Estimates for ideal, clean interfaces

1. Ba(110) on CaMoO4(001) (scheelite structure): ML-predicted r2SCAN+rVV10 (remark: this method failed a lab check: a work of adhesion's change between two substrates) reversible work per unit area to separate the interface into two free surfaces 0.99 J/m²
2. HfC(100) deposited on CoSn(10-10): ML-predicted r2SCAN+rVV10 work per unit area to separate the interface into two free surfaces 2.27 J/m²
3. SnF4(001) deposited on PtAs2(100): ML-predicted r2SCAN+rVV10 work per unit area to separate the interface into two free surfaces 0.38 J/m²
4. Ti9Se2(100) deposited on TaC(100): ML-predicted r2SCAN+rVV10 work per unit area to separate the interface into two free surfaces 3.68 J/m²
5. TaAs2(10-1) deposited on SnSe(100) (Pnma): ML-predicted r2SCAN+rVV10 (remark: this method failed a lab check: work of separation) work per unit area to separate the interface into two free surfaces 0.43 J/m²
6. Fm-3m Rh2P(100) on Pm-3m HfRu(111): ML-predicted r2SCAN+rVV10 work per unit area to separate the interface into two free surfaces 4.83 J/m²
7. TiSi2(010) (C49 structure)/Ce(001) interface: ML-predicted r2SCAN+rVV10 (remark: this method has passed no lab check, and failed one on pairs that react) reversible work per unit area to separate the interface into two free surfaces 2.74 J/m²
8. Sr-terminated SrMoO3(001) (cubic perovskite type)/Rh(111) interface: ML-predicted r2SCAN+rVV10 (remark: this method has passed no lab check, and failed one on pairs that react) reversible work per unit area to separate the interface into two free surfaces 1.59 J/m²